Surrogate-model predictions

ML-predicted r2SCAN run on indium oxide in Ia3̄, no. 206, Mo interstitial migration, bixbyite, net charge +4 finished: migration barrier = 1.61 eV
surrogate HSE06 run on monoclinic HfO2 in P21/c, Fe on Hf's site next to Ta on Hf's site finished: E_bind (Fe(Hf) (q = -2) + Ta(Hf) (q = -1) -> (Fe(Hf)-Ta(Hf)) (q = -3), energy cost of separating the pair) = -0.25 eV
surrogate HSE06 run on lanthanum aluminate in R3̄c, no. 167, Mn interstitial migration, rhombohedral, singly positive finished: migration barrier = 1.51 eV
ML-HSE06 run on β-silicon nitride in P6₃/m, no. 176, Sn atom occupying a Si lattice site paired with an Ag atom occupying a Si lattice site finished: E_bind (EF at the VBM, energy cost of separating the pair) = 0.13 eV
ML-estimated r2SCAN run on YOF in R-3m, vanadium migration by the interstitial mechanism, rhombohedral, charge +2 finished: migration barrier = 2.06 eV
ML-HSE06 run on InGaZnO4 in P2/m, Be on In's site next to F on O's site, an ordered alloy finished: E_bind (Be(In) (q = 0) + F(O) (q = +1) -> (Be(In)-F(O)) (q = +1), energy cost of separating the pair) = 0.42 eV
surrogate HSE06 run on α-tin monoxide, N atom occupying an O lattice site paired with a N atom occupying an O lattice site finished: E_bind (EF at the VBM, energy cost of separating the pair) = 0.56 eV
ML-HSE06 run on antiferrodistortive strontium titanate, Ni interstitial paired with a Ge atom occupying a Ti lattice site finished: E_bind (Ge(Ti) (q = 0) + Niᵢ (q = 0) -> (Ge(Ti)-Niᵢ) (q = 0), energy cost of separating the pair) = 0.11 eV
ML-r2SCAN run on LiTaO3 in R3c, S migration by the interstitial mechanism, rhombohedral, charge 0 finished: migration barrier = 0.75 eV
surrogate HSE06 run on monoclinic ZrO2 in P21/c, As on Zr's site next to La on Zr's site finished: E_bind (As(Zr) (q = +1) + La(Zr) (q = +1) -> (As(Zr)-La(Zr)) (q = +2), energy cost of separating the pair) = 0.68 eV
estimated HSE06 run on ordered Hf₀.₅Zr₀.₅O₂ in Pc, no. 7, Mg atom occupying a Hf lattice site paired with a K atom occupying a Hf lattice site, an ordered alloy finished: E_bind (K(Hf) (q = 0) + Mg(Hf) (q = -1) -> (K(Hf)-Mg(Hf)) (q = -1), energy cost of separating the pair) = 1.63 eV
surrogate HSE06 run on C-type yttrium oxide, La atom occupying an Y lattice site paired with a Ga atom occupying an Y lattice site finished: E_bind (Ga(Y) (q = +1) + La(Y) (q = 0) -> (Ga(Y)-La(Y)) (q = +1), energy cost of separating the pair) = 0.31 eV
estimated r2SCAN run on ZrSiO4 in I41/amd, Ti migration by the interstitial mechanism, zircon-type, charge 0 finished: migration barrier = 0.6 eV
ML-predicted HSE06 run on 4H-SiC in P63mc, Bi on C's site next to interstitial H finished: E_bind (Bi(C) (q = +1) + Hᵢ (q = -1) -> (Bi(C)-Hᵢ) (q = 0), energy cost of separating the pair) = 1.12 eV
estimated HSE06 run on diamond cubic silicon in Fd3̄m, no. 227, substitutional C dopant paired with a substitutional Be dopant finished: E_bind (Be(Si) (q = -2) + C(Si) (q = 0) -> (Be(Si)-C(Si)) (q = -2), energy cost of separating the pair) = 0.15 eV
estimated HSE06 run on molybdenite (molybdenum disulfide) in P6₃/mmc, no. 194, Mg atom occupying a Mo lattice site paired with an Ag atom occupying a Mo lattice site finished: E_bind (Ag(Mo) (q = 0) + Mg(Mo) (q = -1) -> (Ag(Mo)-Mg(Mo)) (q = -1), energy cost of separating the pair) = 1.14 eV
ML-estimated HSE06 run on rutile tin dioxide in P4₂/mnm, no. 136, La atom occupying a Sn lattice site paired with a Ga atom occupying a Sn lattice site (remark: shallow levels aren't counted) finished: (0/1−) thermodynamic transition level above the valence band edge = 1.1 eV
surrogate HSE06 run on cubic boron arsenide, Sc atom occupying a B lattice site paired with a Cl atom occupying an As lattice site finished: E_bind (Cl(As) (q = +2) + Sc(B) (q = 0) -> (Cl(As)-Sc(B)) (q = +2), energy cost of separating the pair) = 0.85 eV
ML-estimated HSE06 run on alpha-Al2O3 in R-3c, F on O's site next to interstitial Al (remark: shallow levels aren't counted) finished: (4+/2+) thermodynamic transition level above the valence band edge = 5.08 eV
estimated HSE06 run on wurtzite gallium nitride, Sb atom occupying a Ga lattice site paired with a Mn atom occupying a Ga lattice site (remark: shallow levels aren't counted) finished: (2+/1+) thermodynamic transition level above the valence band edge = 0.82 eV
ML-estimated HSE06 run on w-aluminum nitride, H interstitial paired with a Cd atom occupying an Al lattice site finished: E_bind (EF at the VBM, energy cost of separating the pair) = 0.31 eV
ML-r2SCAN run on gallium phosphide in F4̄3m, no. 216, Ru interstitial migration, zinc-blende, net charge +4 finished: migration barrier = 1.8 eV
ML-HSE06 run on calcium fluoride in Fm3̄m, no. 225, In interstitial migration, fluorite-type, triply positive finished: migration barrier = 2.28 eV
surrogate HSE06 run on rutile TiO2 in P42/mnm, B on Ti's site next to O on Ti's site (remark: shallow levels aren't counted) finished: (2−/3−) thermodynamic transition level above the valence band edge = 2.75 eV
estimated HSE06 run on wurtzite zinc oxide, Ga atom occupying a Zn lattice site paired with a Br atom occupying an O lattice site finished: E_bind (Br(O) (q = +1) + Ga(Zn) (q = +1) -> (Br(O)-Ga(Zn)) (q = +2), energy cost of separating the pair) = -0.78 eV
ML-estimated HSE06 run on disilicon dinitride oxide in Cmc2₁, no. 36, Mn interstitial paired with a Sr atom occupying a Si lattice site finished: E_bind (Sr(Si) (q = -2) + Mnᵢ (q = +1) -> (Sr(Si)-Mnᵢ) (q = -1), energy cost of separating the pair) = 2.46 eV
estimated HSE06 run on α-quartz SiO2 in P3221, Ge on Si's site next to Sr on Si's site finished: E_bind (EF at the VBM, energy cost of separating the pair) = 0.29 eV
ML-predicted r2SCAN run on germanium in Fd3̄m, no. 227, Ga interstitial migration, diamond-cubic, triply positive finished: migration barrier = 0.82 eV
ML-HSE06 run on zinc sulfide in F4̄3m, no. 216, vacancy-mediated La diffusion on the Zn sublattice, zinc-blende, singly negative finished: migration barrier = 1.9 eV
surrogate HSE06 run on zinc-blende indium phosphide, F interstitial paired with a Hf atom occupying an In lattice site finished: E_bind (Hf(In) (q = +1) + Fᵢ (q = -1) -> (Hf(In)-Fᵢ) (q = 0), energy cost of separating the pair) = 0.62 eV
ML-estimated HSE06 run on hexagonal lanthanum oxide in P3̄m1, no. 164, Co interstitial paired with a C atom occupying a La lattice site finished: E_bind (C(La) (q = +1) + Coᵢ (q = +1) -> (C(La)-Coᵢ) (q = +2), energy cost of separating the pair) = 1.13 eV
ML-predicted HSE06 run on CuAu-I ordered In₀.₅Ga₀.₅As, Cu interstitial paired with the Co interstitial, an ordered alloy finished: E_bind (EF at the CBM, energy cost of separating the pair) = -0.09 eV